compound	symmetry	theory	reflectivity below the band gap
NaLiUSe3	C2/m	ML-HSE06	0.167